Surrogate-model predictions

rock-salt MgO, Sn_Mg-Cu_i pair | surrogate HSE06 (remark: shallow levels aren't counted) | +4/+3 level, VBM-referenced: 1.59 eV
diamond (C), Bi_C-N_C complex | ML-estimated HSE06 (remark: shallow levels aren't counted) | transition level for 0/-1 relative to the VBM: 4.69 eV
baddeleyite-type HfO2, single Fe interstitial directly beside one N atom in an interstitial position | ML-HSE06 (remark: shallow levels aren't counted) | +5/+4 level, VBM-referenced: 1.22 eV
rhombohedral perovskite LaAlO3, Mo substituting for Al next to Na on the La site | ML-HSE06 (remark: shallow levels aren't counted) | thermodynamic charge transition level (-1/-2) from the valence band: 4.32 eV
hexagonal La2O3 (P-3m1), Ca on La's site next to Ge on La's site | ML-estimated HSE06 (remark: shallow levels aren't counted) | 0/-2 level, VBM-referenced: 3.51 eV
wurtzite AlN, Fe on Al's site next to a vacancy of N | ML-estimated HSE06 (remark: shallow levels aren't counted) | transition level above valence band (+3/+2): 0.39 eV
Hf0.5Zr0.5O2 in hafnia's polar orthorhombic form, with Hf and Zr in alternate (001) planes, nearest-neighbour pair of K on the Hf sublattice and Re occupying one Hf site | ML-HSE06 (remark: shallow levels aren't counted) | -1/-2 ionization level above the VBM: 3.25 eV
InGaZnO4 (P2/m), Li on Zn's site next to Sc on Zn's site, an ordered alloy | ML-HSE06 (remark: shallow levels aren't counted) | ε(+1/0) − E_V: 0.23 eV
bulk hexagonal BN, complex of the Cl interstitial and N substituting for B at nearest-neighbour separation | ML-HSE06 (remark: shallow levels aren't counted) | transition level above valence band (0/-1): 4.08 eV
monoclinic ZrO2 (P21/c), nearest-neighbour configuration of substitutional S on the O site and Ba substituting for Zr | ML-predicted HSE06 (remark: shallow levels aren't counted) | ε(+2/0) above the valence band maximum: 2.09 eV
diamond cubic Si (Fd-3m), substitutional Bi on the Si site paired with one I atom in place of a host Si atom at nearest-neighbour distance | ML-HSE06 (remark: shallow levels aren't counted) | location of ε(+1/0) above the valence band edge: 0.75 eV
β-Si3N4 (P63/m), S at a N site paired with Si replacing a N atom | ML-estimated HSE06 (remark: shallow levels aren't counted) | transition level above valence band (0/-2): 4.8 eV
4H-SiC, Be on Si's site next to Ge on C's site | ML-estimated HSE06 (remark: shallow levels aren't counted) | position of the 0/-1 level above the VBM: 1.09 eV
alpha-quartz SiO2 (P3221), complex of Ga at a site normally held by O and S at a site normally held by O at nearest-neighbour separation | estimated HSE06 (remark: shallow levels aren't counted) | location of ε(0/-1) above the valence band edge: 4.56 eV
zinc-blende GaSb, single I atom replacing Sb paired with Re at a site normally held by Ga at nearest-neighbour distance | ML-HSE06 (remark: shallow levels aren't counted) | transition level above valence band (+2/+1): 0.29 eV
α-Al2O3 (R-3c), Ag_Al-Cl_i complex | estimated HSE06 (remark: shallow levels aren't counted) | transition level above valence band (0/-1): 1.93 eV